Learned estimates of DFT results for materials that may not exist.

With ML-r²SCAN with HSE06 band edges, we obtain for Sb_Ge in tetragonal ordered Ge0.5Si0.5S2 (I-4, #82) (remark: further charges may be stable) a transition level ε(0/+) measured from the VBM of 1.87 eV. With ML-DFT-r2SCAN, we obtain for orthorhombic Dy2FeSbO7 (Imma, #74) a modulus of rigidity of 103 GPa.